ErSi contact to InAs(110) by ML-r2SCAN → interface energy -0.3 J/m²